As2P2IrS12Cl in P42/m / ML-HSE06 hybrid DFT / electronic contribution to the dielectric constant 4.8
(11-20) Ca3CoC3N3 surface in P63/m / ML-DFT (PBEsol) / E_surf 0.8 J/m2
NpPaLi2N4 in I-4m2, v_Np⁰, Np-rich limit / ML-r2SCAN meta-GGA / formation enthalpy 7.4 eV
a-Ta0.9Zr0.1O1.1 in contact with Ge / ML-r2SCAN with hybrid band edges (remark: a learned potential made the glass; this method failed a lab check) / conduction-band offset ΔE_c (insulator relative to the semiconductor) 1.6 eV
InN2 in P41212 / an ML model of a calculation of effective masses (r2SCAN on HSE06's structure, without spin-orbit coupling) / direction-averaged hole mass 2.2 m_e
junction between BaHf0.75Ti0.25O3 and KNb0.5Sb0.5O3 on a (001) La0.5Bi0.5Al0.25In0.75O3 substrate / an ML model of a dielectric-dependent hybrid with spin–orbit coupling (remark: this method failed a lab check) / valence band offset ΔE_v (positive if lower in the second layer) 0.1 eV
I41/amd Sn(110) on P21/c Ba2TiO4(001) / ML-r2SCAN+rVV10 (remark: this method failed a lab check) / interfacial work of separation 0.7 J/m2
K5Mo3O11(OH) in P-1, K on Mo's site / ML-DD-RSH-CAM (remark: further charges may be stable) / trap level E_t − E_v (+/0) 3.8 eV
AlFeCe3S7 in P63, T = 300 K / ML-r2SCAN meta-GGA / κ_L (isotopically pure) 0.9 W/m-K
LaFeO3(110) [Pnma]/MoS2(0001) [P63/mmc] / ML-r2SCAN+rVV10 with HSE06 band edges / valence band offset ΔE_v (positive if lower in the substrate) -0.5 eV
Hg3Zn2Rb10I10Br10 in P-3m1 / ML-r2SCAN+rVV10 / average electron effective mass 0.5 m_e
Sb (antimony) in R-3m, Mo in dilute solid solution / ML-r2SCAN+rVV10 / solution enthalpy referenced to the pure solute element 2.3 eV
AuNi3CsN4 in P-1 / ML-HSE06 hybrid DFT / estimated bandgap 1.0 eV
junction between Hg0.3125Cd0.6875Se and Cd0.5625Mg0.4375S0.5Se0.5 on a (001) CdTe substrate / ML-HSE06 with spin–orbit coupling (remark: this method failed a lab check) / valence band offset ΔE_v (positive if lower in the second layer) 0.5 eV
I4/mcm CoSn2(110) on Pbca ZnSb(100) / ML-r2SCAN+rVV10 with HSE06 band edges (remark: this method failed a lab check) / n-SBH 0.6 eV
monolayer α-In2Se3 (octahedral In down) on RuO2(110) / ML-r2SCAN+rVV10 / unrelaxed W_sep 0.5 J/m2